ML estimates for possibly hypothetical materials (not calculations)

Formula & Space group & Method & CBM effective mass [m_0] \\
\hline
ZnGa2S4 & I-4 & ML-r2SCAN+rVV10 & 0.26 \\
Mg$_{4}$Zn$_{3}$FeSi$_{8}$O$_{24}$ & P1 & ML-r2SCAN+U & 0.5 \\
Rb$_{2}$Ba$_{4}$H$_{2}$PdOF$_{14}$ & P-1 & ML-r2SCAN meta-GGA & 18 \\
Rb$_{2}$NaLiO$_{12}$ & P-1 & ML-r2SCAN meta-GGA & 9 \\